Estimates, from a fitted model

ML-estimated formation enthalpy [Ag3Nd2La3O9 [P21/c]] = -2.8 eV/atom

Take the ML-estimated volume per atom of CoSn6 (Pm-3m, No. 221) to be 24.2 Å³.

The ML-estimated elastic constant C11 of Cd8N [I4/mmm] equals 24.5 gigapascals.

Furthermore, Ba0.7Cd0.3S (Fm-3m, No. 225) exhibits an ML-estimated lattice constant a of 0.955 nm.

Slide 4: PbSiTe3 at a glance
ML-estimated coefficient of thermal conductivity: 0.449 W m⁻¹ K⁻¹

For Dy2Se3O9, the room-temperature ML-estimated formation enthalpy is -2.1 eV/at..

Specification: ML-estimated fundamental gap of Ca(HS)2 (space group P-3m1, No. 164), 3.75 eV

Moreover, Nd2SeS2 has an ML-estimated atomic volume of 25.1 Å³ per atom.